ML estimates for possibly hypothetical materials

With ML-r2SCAN, we obtain for glassy Mo0.66Zr0.34 (remark: a learned potential made the glass; the modulus is about 15% above a fully relaxed glass's) a Young's modulus of elasticity of 108 GPa.